{"formula": "BaZnSb₂O₅", "sg": "No. 2", "xc": "ML-r²SCAN", "predicted E_gap [eV]": 2.93}